compound & space group & functional & vibrational free energy (1000 K) [meV/atom] \\
\hline
Mg4Se3S & Pmn21 & ML-r2SCAN+rVV10 & -357 \\
Ba2ZnGe2O7 & P-421m & ML-DFT (r2SCAN) & -266 \\
LaScV$_2$O$_6$ & P1 & ML-r2SCAN+U & -212 \\
BaPd(InO$_3$)$_2$ & C2/c & ML-DFT (r2SCAN) & -256 \\
In2TeS4 & I4/m & ML-DFT (r2SCAN) & -405 \\
Bi2CdO6 & P-31m & ML-DFT (r2SCAN) & -264 \\
Gd$_2$Cu(SO$_4$)$_2$(TeO$_3$)$_2$ & P$\bar{1}$ & ML-DFT (r2SCAN) & -209 \\
Sr$_2$Sn$_2$TePbO$_9$ & Pnma & ML-DFT (r2SCAN) & -273 \\
KLiReF6 & P-31c & ML-DFT (r2SCAN) & -306 \\
Na$_2$MnGe$_2$S$_6$ & I4/mcm & ML-r2SCAN+rVV10 & -368 \\
Y(NH$_3$)Cl$_3$ & P$\bar{1}$ & ML-r2SCAN+rVV10 & -160 \\
CsAsS$_2$ & P2$_1$/c & ML-DFT (r2SCAN) & -472 \\
Y2CoSeO6 & P21/c & ML-r2SCAN+U & -229 \\
Cs$_2$Pt$_3$O$_4$ & Fmmm & ML-r2SCAN+rVV10 & -349 \\
Cu2MgAl3PS5 & P-4m2 & ML-r2SCAN+rVV10 & -295 \\
Ir$_2$As & Pnma & ML-DFT (r2SCAN) & -435 \\